Estimates for ideal, clean interfaces

Crystal	Method	Remark	Ideal work of separation [J/m^2]
Rh (111) on Sc3InN (100)	ML-predicted r²SCAN+rVV10	-	4.22
HfSi (001) on Ta5Si3 (110)	ML-predicted r²SCAN+rVV10	-	4.21
Pt (111) on YAg (100)	ML-predicted r²SCAN+rVV10	-	5.02
I4/mcm Nb5Si3(110) on Pm-3m VTc(110)	ML-predicted r²SCAN+rVV10	-	4.98
Cmcm ZrSi2(001) on P-3m1 Tm2O2S(01-11)	ML-predicted r²SCAN+rVV10	this method failed a lab check: work of separation	1.69
Fd-3m ZrMo2(111) on R-3m TlBiTe2(01-12)	ML-predicted r²SCAN+rVV10	this method failed a lab check: work of separation	2.68
ZrH2 (101) on Ti3AlC (111)	ML-predicted r²SCAN+rVV10	-	3.33
ZrTe2 (0001) on Y2Si2O7 (110)	ML-predicted r²SCAN+rVV10	this method failed a lab check: work of separation	0.38
P63/mmc PtSn(10-11) on P21/m Nb2Se3(10-1)	ML-predicted r²SCAN+rVV10	-	1.12
Fm-3m Ir(110) on Pnma Bi2S3(100)	ML-predicted r²SCAN+rVV10	this method failed a lab check: work of separation	2.42
NiMnSb (110) on Cu (110)	ML-predicted r²SCAN+rVV10	-	2.48
hexagonal CdSe (11-20) on MnS (100)	ML-predicted r²SCAN+rVV10	-	0.53